| crystal | space group | system | functional | remark | result |
|---|---|---|---|---|---|
| H2InLa5O10 | C2 | - | ML-r2SCAN | - | maximum k_t² 0.3 % |
| CsF4P | P2_1 | - | ML-r2SCAN | - | ν 0.33 |
| AgCoF6Sr | P-1 | - | ML-r2SCAN+U | - | longitudinal elastic wave velocity (vl) 4.1 km/s |
| Ga4SSb2Sn | P-6 | - | ML-r2SCAN+rVV10 and r2SCAN | - | largest shear piezoelectric modulus d 9 pC/N |
| Ca2Fe2N5Ta | P1 | - | ML-r2SCAN | - | predicted band-gap deformation potential dE_g/d ln V 1.7 eV |
| C2CaGe3Ti3Y | P4/mmm | - | ML-r2SCAN | - | average speed of sound 4.3 km/s |
| AgAu5Ba7CaGaY | F-43m | - | ML-r2SCAN | - | density of states at the Fermi level 0.8 per eV per atom |
| Cd2HgSe3 | Cc | nitrogen on the selenium site, under the most favorable growth conditions for the defect | ML-r2SCAN+rVV10 with HSE06 band edges | further charges may be stable | formation energy (charge 0, Fermi level at VBM) 4.3 eV |
| ScZnZr4 | Cmmm | - | ML-r2SCAN | - | root mean square (RMS) electron velocity on the Fermi surface 2.9 ×10⁵ m/s |
| Cu11Ge2La3Sc2 | P-62m | - | ML-r2SCAN | - | optical reflectivity R at 650 nm 57 % |
| Y2Ni2Ga | P4/mbm | - | ML-r2SCAN | - | ε2^inter(0.75 eV) 53 |
| Bi2O15Zr6 | Pc | (102) slab | ML-r2SCAN | - | predicted band gap energy at the crystal face 3.0 eV |